ML-r2SCAN meta-GGA predicts that the (100) surface of MnRh3Sb4 [Pbam] has an E_ads of NH3 (r2SCAN) of -0.8 eV.

ML-r2SCAN meta-GGA predicts that In2Si2GeIr(101) surface [#139] has a r²SCAN adsorption energy of S of -1.1 eV.

ML-RPBE gives La3Ag2Ga(01-11) surface [#164] a RPBE adsorption energy of N of -1.6 eV.

ML-r2SCAN meta-GGA gives La2Ir4AgGe3(102) surface [#115] an E_ads of NH3 (r2SCAN) of -1.1 eV.